Estimates, from a fitted model

# ML-estimated band gap energy [electronvolts]; ML-estimated formation enthalpy [eV/atom]; ML-estimated static dielectric constant
ErCu0.0192Ni0.9408Sb | 0.17 -0.9 19.3
Ga₁.₈Cu₀.₂S₂.₉ | 2.58 -0.9 9.3
Cs₀.₉₄K₀.₀₆CeSe₂ | 2.40 -2.0 10.7
CrO₄V₂ | 1.08 -2.5 12.8
In₀.₉₇Ga₀.₀₃As₀.₉P₀.₁ | 0.52 -0.30 15.1
InNaS₈W₃ | 1.15 -0.8 11.6
Zn₅.₇₁GaGe₀.₂₉O₈ | 3.20 -1.9 8.9
Cs₃Sb₂Cl₈.₁Br₀.₉ [P3̄m1] | 2.82 -1.6 13.8
Ba₂N₂O₇Ta₂W | 2.22 -2.6 37.1
Co₀.₈Fe₀.₂BiPO₅ | 2.87 -1.9 13.7
Ag₂Mg₃S₈Sn₂ | 2.23 -0.9 12.0
Cl₄I₂Rb₂Zr | 2.87 -2.0 8.9
Pt₂Se₃Sr | 1.15 -0.9 14.3
Li₄W₀.₅Te₀.₅O₅ | 3.91 -2.2 13.2
Bi₂O₅S | 3.26 -1.4 34.4
LiTbMo2O8 | 3.70 -2.5 10.6
BaSn₀.₄Ti₀.₆O₃ | 3.22 -3.1 44.3
TlP0.98V0.02O4 [Cmcm] | 3.33 -1.8 10.2
Gd(NaS)3 | 3.37 -1.7 10.8
Ag₂MgSi₂.₈₅Ge₀.₁₅Se₈ | 2.39 -0.61 9.8
IrO6Sr2Zn | 1.32 -2.0 19.7
Al₂CaTe₄ | 2.08 -1.0 13.2
NaYbSe1.88S0.12 | 1.89 -1.8 12.7
Mg₁.₄Cd₀.₆Si [Fm3̄m] | 0.64 -0.16 23.1
La₇O₁₈V₃ | 2.29 -3.4 17.1
AsCsS₅Sn | 2.26 -0.62 11.3
BaCdSe₄Si | 3.03 -1.2 10.1
Ge₀.₅₁Sn₀.₄₉Bi₂Te₄ [R3̄m] | 0.21 -0.24 269
As₂O₆Sr | 5.09 -2.1 9.3
Na₂Zr₀.₉Sn₀.₁Mo₃O₁₂ | 3.53 -2.3 11.0
Sr3Cu3P3.6As0.4O16 | 2.95 -2.5 7.8
Ge₀.₉Mg₀.₁Te [R3m] | 0.75 -0.26 90